Estimates from a network trained on simulations for possibly hypothetical materials.

When AlGa3B4O12 in P4/mmm is calculated with ML-r²SCAN, the shear elastic modulus is 114 GPa.
When HfSnTe3 in Pnma is calculated with ML-r²SCAN+rVV10, the shear elastic modulus is 13.5 GPa.
When SrZn2Al2Rh2 intermetallic in No. 164 is calculated with ML-r²SCAN, the shear elastic modulus is 35.8 GPa.
When PrCu3Re4Si2Au5 in No. 143 is calculated with ML-r²SCAN, the shear elastic modulus is 51 GPa.
When PbVO(Pt2O7) in No. 19 is calculated with ML-r²SCAN+U, the shear elastic modulus is 58 GPa.
We ran ML-r²SCAN on Ta5VMo6 intermetallic in No. 71 and found that its shear elastic modulus is 74 GPa.
When Sn2Ga in P-62m is calculated with ML-r²SCAN+rVV10, the shear elastic modulus is 13.8 GPa.
When CaY2IrAuC7 in P-3 is calculated with ML-r²SCAN, the shear elastic modulus is 47.2 GPa.
When In4Fe2SeS7 in No. 123 is calculated with ML-r²SCAN, the shear elastic modulus is 30.3 GPa.
When Sc5NiAu4 intermetallic in No. 123 is calculated with ML-r²SCAN, the shear elastic modulus is 41.3 GPa.
When the titanium gallium sulfide Ti2GaS10 in No. 18 is calculated with ML-r²SCAN+rVV10, the shear elastic modulus is 13.9 GPa.
When the zirconium tungsten oxide Zr2WO7 in No. 7 is calculated with ML-r²SCAN, the shear elastic modulus is 66 GPa.